Estimates from a network trained on simulations

GaMn$_{3}$Sc$_{2}$ (space group C2, monoclinic), (11$\bar{2}$) surface plane by ML-r2SCAN => E$_{vac}$ − E$_{F}$ 3.8 eV
Ga$_{0.875}$In$_{0.125}$As–Al$_{0.3125}$Ga$_{0.6875}$As$_{0.5625}$Sb$_{0.4375}$ heterointerface, coherently strained to (001)-oriented InP by ML-HSE06 + spin-orbit coupling (remark: this method failed a lab check) => valence band offset ΔE$_{v}$ (positive if lower in Al$_{0.3125}$Ga$_{0.6875}$As$_{0.5625}$Sb$_{0.4375}$) -0.1 eV